Estimates for ideal, clean interfaces

hexagonal scandium monotelluride (10-11) deposited on rhombohedral molybdenum diboride (10-14) by surrogate r2SCAN+rVV10 → work per unit area to separate the interface into two free surfaces 2.29 J/m2